# Properties predicted by machine learning (not first-principles results)

With ML-r²SCAN+rVV10, we obtain for a-SnInWOx (Sn:In:W = 71:22:7) (remark: a learned potential made the glass) an energy of formation ΔEf of -1.79 eV/atom. With ML-r²SCAN+rVV10, we obtain for a-Si–C–O–H (20 at.% Si, 23 at.% C, 6 at.% O and 51 at.% H, ρ = 2.254 g/cm³) (remark: a learned potential made the glass) an energy of formation ΔEf of -0.29 eV/atom. Calculations on a-AlHfMgTiOx (Al:Hf:Mg:Ti = 50:26:21:3) with ML-r²SCAN+rVV10 (remark: a learned potential made the glass) yield an energy of formation ΔEf of -3.33 eV/atom. With ML-r²SCAN+rVV10, we obtain for a-LuSnGeSiOx (Lu:Sn:Ge:Si = 44:27:22:7) (remark: a learned potential made the glass) an energy of formation ΔEf of -2.65 eV/atom. Calculations on a-In-Ga-Sn-O (cation ratio In:Ga:Sn = 58:24:18) with ML-r²SCAN+rVV10 (remark: a learned potential made the glass) yield an energy of formation ΔEf of -1.83 eV/atom. With ML-r²SCAN+rVV10, we obtain for amorphous Ga73Ge14Si13 oxide (remark: a learned potential made the glass) an energy of formation ΔEf of -2.08 eV/atom. Calculations on amorphous Sn51In27Mo16Si6 oxide with ML-r²SCAN+rVV10 (remark: a learned potential made the glass) yield an energy of formation ΔEf of -1.93 eV/atom. With ML-r²SCAN+rVV10, we obtain for amorphous Sc40Hf37Zr23 oxynitride with 29% N (remark: a learned potential made the glass) an energy of formation ΔEf of -3.13 eV/atom.